Task: estimate the ML-r²SCAN+rVV10 result for a film of Cr(110) on CeO2(111) (remark: this method failed a lab check).
Answer: work of separation 2.6 J/m²

Task: estimate the ML-r²SCAN+rVV10 result for a film of Cu(001) on corundum-structured Ga2O3(11−20) (remark: this method failed a lab check).
Answer: work of separation 1.4 J/m²

Q: What does ML-r²SCAN+rVV10 give for RuAl(110) on TaSi2(11−21) (C40 structure) (remark: this method failed a lab check)?
A: The work of separation is 4.2 J/m².

Q: What does ML-r²SCAN+rVV10 give for a film of La(111) on MgF2(100) (remark: this method failed a lab check)?
A: The work of separation is 0.7 J/m².

Task: estimate the ML-r²SCAN+rVV10 result for a film of Ca(111) on SnO2-terminated BaSnO3(001) (remark: this method failed a lab check).
Answer: work of separation 3.0 J/m²

Q: What does ML-r²SCAN+rVV10 give for a film of CoAl(110) on Ni2B(101) (remark: this method failed a lab check)?
A: The work of separation is 4.2 J/m².

Q: What does ML-r²SCAN+rVV10 give for a film of Pb(111) on TaB(111) (remark: this method failed a lab check)?
A: The work of separation is 1.8 J/m².

Task: estimate the ML-r²SCAN+rVV10 result for a film of Nb(110) on LaPO4(010) (remark: this method failed a lab check).
Answer: work of separation 0.9 J/m²

Q: What does ML-r²SCAN+rVV10 give for a film of AgMg(110) on Ta-terminated Ta2N(10−11) (remark: this method failed a lab check)?
A: The work of separation is 3.0 J/m².

Task: estimate the ML-r²SCAN+rVV10 result for CuPd(110) on Ta-ended TaN(0001) (ε-TaN structure) (remark: this method failed a lab check).
Answer: work of separation 5.2 J/m²

Task: estimate the ML-r²SCAN+rVV10 result for a film of Pb(111) on NiSi2(110) (remark: this method failed a lab check).
Answer: work of separation 1.2 J/m²

Task: estimate the ML-r²SCAN+rVV10 result for a film of Ta(110) on TaN-terminated tungsten carbide-structured TaN(10−11) (remark: this method failed a lab check).
Answer: work of separation 4.3 J/m²